A fitted model's guesses for real and hypothetical materials (not calculations):

We ran ML-r2SCAN+rVV10 on orthorhombic BaCuInSe3 (Cmcm, no. 63) and found that its predicted minimum vertical band gap in the presence of SOC is 0.32 eV. We ran ML-r2SCAN+rVV10 on monoclinic Cs2(SeH)Cl (P2_1/m, no. 11) and found that its predicted minimum vertical band gap in the presence of SOC is 3.59 eV. We ran ML-hybrid DFT (HSE06) on tetragonal NaAlSiO4 (P4/mmm, no. 123) and found that its predicted minimum vertical band gap in the presence of SOC is 6.27 eV. When monoclinic HgSn(AsO4)2 (C2/m, no. 12) is calculated with ML-DFT (r2SCAN), the predicted minimum vertical band gap in the presence of SOC is 2.47 eV. When LiCaIrH6 (F-43m) is calculated with ML-hybrid DFT (HSE06), the predicted minimum vertical band gap in the presence of SOC is 4.72 eV. We ran ML-hybrid DFT (HSE06) on monoclinic KRbZrTeS2 (C2/c, no. 15) and found that its predicted minimum vertical band gap in the presence of SOC is 1.92 eV. We ran ML-DFT (r2SCAN) on trigonal BaTh(PO4)2 (P-3m1, no. 164) and found that its predicted minimum vertical band gap in the presence of SOC is 5.19 eV. When Zn8Te4SeS3 (Pmmn) is calculated with ML-DFT (r2SCAN), the predicted minimum vertical band gap in the presence of SOC is 1.34 eV. When cubic cesium magnesium ferrocyanide (Fm-3m, no. 225) is calculated with ML-hybrid DFT (HSE06), the predicted minimum vertical band gap in the presence of SOC is 6.08 eV. When Cs3RbNp2Se6 (C2/m) is calculated with ML-GW (G₀W₀@r2SCAN), the predicted minimum vertical band gap in the presence of SOC is 1.93 eV. We ran ML-hybrid DFT (HSE06) on monoclinic LaCuSnS3 (P2_1/m, no. 11) and found that its predicted minimum vertical band gap in the presence of SOC is 2.04 eV. We ran ML-GW (G₀W₀@r2SCAN) on monoclinic SrP2 (Cc, no. 9) and found that its predicted minimum vertical band gap in the presence of SOC is 1.57 eV. We ran ML-DFT (r2SCAN) on orthorhombic K2CdPb (Cmcm, no. 63) and found that its predicted minimum vertical band gap in the presence of SOC is 0.37 eV. When trigonal CsSr2PaS8 (P3, no. 143) is calculated with ML-r2SCAN+rVV10, the predicted minimum vertical band gap in the presence of SOC is 1.63 eV. We ran ML-hybrid DFT (HSE06) on monoclinic scandium orthoborate (Cc, no. 9) and found that its predicted minimum vertical band gap in the presence of SOC is 6.09 eV. We ran ML-DFT (r2SCAN) on monoclinic Cu2Al2SSe3 (C2, no. 5) and found that its predicted minimum vertical band gap in the presence of SOC is 1.55 eV. When triclinic BaSrCa2Ga2As5 (P1, no. 1) is calculated with ML-hybrid DFT (HSE06), the predicted minimum vertical band gap in the presence of SOC is 0.80 eV. We ran ML-r2SCAN+rVV10 on RbAgSiTe2S (C2/m) and found that its predicted minimum vertical band gap in the presence of SOC is 1.56 eV. When La3AlTe6 (Cmc21) is calculated with ML-hybrid DFT (HSE06), the predicted minimum vertical band gap in the presence of SOC is 1.64 eV. When tetragonal K4ThW4O16 (I4_1/a, no. 88) is calculated with ML-DFT (r2SCAN), the predicted minimum vertical band gap in the presence of SOC is 5.02 eV. We ran ML-GW (G₀W₀@r2SCAN) on monoclinic Ca5SeS4 (P2_1/c, no. 14) and found that its predicted minimum vertical band gap in the presence of SOC is 4.54 eV. We ran ML-GW (G₀W₀@r2SCAN) on rhombohedral NaBa3TaO6 (R-3c, no. 167) and found that its predicted minimum vertical band gap in the presence of SOC is 5.70 eV. We ran ML-GW (G₀W₀@r2SCAN) on trigonal BaNiO2 (P3_121, no. 152) and found that its predicted minimum vertical band gap in the presence of SOC is 2.33 eV. When monoclinic Y5O4(TeO3)2Br3 (C2/m, no. 12) is calculated with ML-DFT (r2SCAN), the predicted minimum vertical band gap in the presence of SOC is 3.90 eV.